Machine-learning estimates, not calculations

monoclinic HfO2, Br at an O site paired with a K interstitial by surrogate HSE06 (remark: shallow levels aren't counted) => +4/+2 thermodynamic level (from VBM) 0.6 eV
4H-SiC [P63mc], 1NN complex of Cl on the C sublattice with In on the C sublattice by ML-predicted HSE06 (remark: shallow levels aren't counted) => position of the +1/0 level above the VBM 2.44 eV